Learned estimates of DFT results for real and hypothetical materials (not simulated directly):

Q: What does ML-r2SCAN give for the (112) surface plane of CaHf4N6 [P1]?
A: The valence band maximum below the vacuum level is 4.15 eV.

Q: What does ML-r2SCAN give for the (0001) surface of Sm7S4NO9 [R3m] (remark: 4f levels left out)?
A: The valence band maximum below the vacuum level is 5.20 eV.

Q: What does ML-r2SCAN+U give for the (10-10) surface plane of BaSrGe2O6 [P63/mmc]?
A: The valence band maximum below the vacuum level is 5.27 eV.

Task: estimate the ML-r2SCAN+U result for the (110) surface plane of ZrTaO3 [C2/m].
Answer: valence band maximum below the vacuum level 3.89 eV

Q: What does ML-r2SCAN give for the (01-12) surface plane of SrHgO2 [R-3m]?
A: The valence band maximum below the vacuum level is 5.05 eV.

Q: What does ML-r2SCAN give for the (10-10) surface plane of BaMgSiO4 (barium magnesium orthosilicate) [P63]?
A: The valence band maximum below the vacuum level is 4.84 eV.

Task: estimate the ML-r2SCAN+rVV10 result for the (100) surface plane of NiTe2O5 [C2/c].
Answer: valence band maximum below the vacuum level 5.52 eV

Q: What does ML-r2SCAN give for the (110) surface plane of Al4Zr3O12 [P4/nbm]?
A: The valence band maximum below the vacuum level is 6.85 eV.

Task: estimate the ML-r2SCAN result for the (010) surface plane of Rb2AcF5 [Cmcm].
Answer: valence band maximum below the vacuum level 6.83 eV

Q: What does ML-r2SCAN give for the (100) surface plane of MgCd(SO4)2 [I-4m2]?
A: The valence band maximum below the vacuum level is 8.16 eV.

Task: estimate the ML-r2SCAN result for the (100) surface of BaCa2N2 [C2/m].
Answer: valence band maximum below the vacuum level 1.80 eV

Q: What does ML-PBEsol give for the (0001) surface plane of Li2MgZr2N4 [R-3m]?
A: The valence band maximum below the vacuum level is 2.43 eV.